Estimated by a model fitted to DFT

With ML-estimated r2SCAN+rVV10, we obtain for the Pm-3m YPd3 (100)/F-43m YNiSb (100) interface (remark: this method failed a lab check: work of separation) a separation work of 2.84 J/m2. Calculations on the P6_3/mmc K3Bi (0001)/F-43m InAs (110) interface with ML-estimated r2SCAN+rVV10 yield a separation work of 0.37 J/m2. Calculations on the TiN (001)/TiO2-ended BaTiO3 (001) interface with ML-estimated r2SCAN+rVV10 (remark: this method failed a lab check: a work of adhesion's change between two substrates) yield an ideal work of separation (W_sep) of 1.8 J/m2. Calculations on the Y (0001)/La2SiO5 (−101) interface with ML-estimated r2SCAN+rVV10 (remark: this method failed a lab check: a work of adhesion's change between two substrates) yield an ideal work of separation (W_sep) of 1.49 J/m2. With ML-estimated r2SCAN+rVV10, we obtain for Pa-3 CuS2(110) on Fm-3m Ba2MgWO6(110) (remark: this method failed a lab check: work of separation) a separation work of 0.72 J/m2. Calculations on the F-43m GaSb (100)/Fmmm Cs2P3 (111) interface with ML-estimated r2SCAN+rVV10 yield a separation work of 0.48 J/m2. With ML-estimated r2SCAN+rVV10, we obtain for the P4/mmm MnPd (101)/Immm LiC (112) interface (remark: this method failed a lab check: work of separation) a separation work of 1.29 J/m2. Calculations on the CuAu (101)/SrF2 (111) interface with ML-estimated r2SCAN+rVV10 (remark: this method failed a lab check: a work of adhesion's change between two substrates) yield an ideal work of separation (W_sep) of 0.46 J/m2. Calculations on the I4/mmm NbGa3 (101)/R-3 BaSnF6 (01-12) interface with ML-estimated r2SCAN+rVV10 (remark: this method failed a lab check: work of separation) yield a separation work of 0.59 J/m2. With ML-estimated r2SCAN+rVV10, we obtain for R-3m Bi(0001) on P-3m1 CaI2(0001) (remark: this method failed a lab check: work of separation) a separation work of 0.25 J/m2. With ML-estimated r2SCAN+rVV10, we obtain for the Cmcm NiB (010)/Imm2 Cu2GeTe3 (010) interface a separation work of 1.17 J/m2. With ML-estimated r2SCAN+rVV10, we obtain for the I4/mmm Sr4As2O (001)/P6_3/mmc InSe (0001) interface a separation work of 0.45 J/m2.